Estimates, from a fitted model

compound | ML-estimated bulk modulus [GPa]
Fe8.19Ni0.81Pd8, 174
CrAs2, 121
Bi<sub>0.93</sub>Sb<sub>1.07</sub>Te<sub>3</sub>, 39.0
Br<sub>15</sub>Si<sub>3</sub>Yb, 9.7
As<sub>6</sub>Cu<sub>9</sub>O<sub>26</sub>Pr<sub>2</sub>Te, 73
Ta<sub>0.63</sub>W<sub>0.37</sub>B, 327
Fe<sub>3</sub>Sb<sub>2</sub>, 70
Hf<sub>2</sub>Li<sub>2</sub>, 54
hexagonal Ti<sub>3</sub>Si<sub>0.13</sub>Ge<sub>0.87</sub>C<sub>2</sub> (P6<sub>3</sub>/mmc, #194), 184
TbY, 40.1
Zn2NiAg, 120
Tb2EuO4, 124
BaS<sub>4</sub>Y<sub>2</sub>, 65
PSr<sub>2</sub>, 36.8
orthorhombic Nb<sub>0.2</sub>W<sub>0.8</sub>B (Cmcm, #63), 338
LaOs<sub>4</sub>Si<sub>12</sub>, 185